Machine-learning estimates, not calculations

According to surrogate r²SCAN+rVV10, a hexagonal CuS(0001)/rhombohedral YOF(0001) junction (remark: this method failed a lab check: work of separation) has a work of separation of 0.54 J/m^2.

According to surrogate r²SCAN+rVV10, a tetragonal YSi2(001)/tetragonal ZnF2(100) junction (remark: this method failed a lab check: work of separation) has a work of separation of 0.55 J/m^2.

According to surrogate r²SCAN+rVV10, a cubic ZrO2(110)/trigonal GeO2(10-11) junction has a work of separation of 2.06 J/m^2.

According to surrogate r²SCAN+rVV10, a cubic Pd(111)/tetragonal CuGaS2(103) junction (remark: this method failed a lab check: work of separation) has a work of separation of 2.16 J/m^2.

According to surrogate r²SCAN+rVV10, a cubic Nb3Pt(111)/cubic Rh(111) junction has a work of separation of 5.02 J/m^2.

At the surrogate r²SCAN+rVV10 level, Cmcm Sr3Sn2O7(100) on F-43m AlAs(100) shows a work of separation of 1.53 J/m^2.

At the surrogate r²SCAN+rVV10 level, a hexagonal Ti(0001)/orthorhombic ZrSi(010) junction shows a work of separation of 4.3 J/m^2.

At the surrogate r²SCAN+rVV10 level, a cubic NiAl(110)/rhombohedral LaSb5O12(10-14) junction (remark: this method failed a lab check: work of separation) shows a work of separation of 2.15 J/m^2.

At the surrogate r²SCAN+rVV10 level, a cubic Pt(100)/orthorhombic ZrTe5(010) junction shows a work of separation of 1.77 J/m^2.

At the surrogate r²SCAN+rVV10 level, a cubic VN(100)/cubic Co2FeAl(110) junction shows a work of separation of 2.54 J/m^2.

At the surrogate r²SCAN+rVV10 level, a hexagonal Zr(10-10)/tetragonal In(110) junction shows a work of separation of 2.52 J/m^2.

At the surrogate r²SCAN+rVV10 level, R-3m Ba3V2O8(0001) on P4/nmm LaOCl(001) shows a work of separation of 0.26 J/m^2.

According to surrogate r²SCAN+rVV10, a trigonal SnSe2(0001)/trigonal BaZnO2(10-10) junction has a work of separation of 0.38 J/m^2.

According to surrogate r²SCAN+rVV10, a cubic PtIn2(110)/orthorhombic ScAlN2(100) [wurtzite (11-20)] junction (remark: this method failed a lab check: work of separation) has a work of separation of 1.15 J/m^2.

According to surrogate r²SCAN+rVV10, Fm-3m DyH2(110) on P4/nmm HfSiS(001) has a work of separation of 1 J/m^2.

At the surrogate r²SCAN+rVV10 level, a film of Ir(001) on Ta-ended TaN(10−12) (tungsten carbide type) (remark: this method has passed no lab check, and failed one on pairs that react) shows a work of separation of 6.01 J/m^2.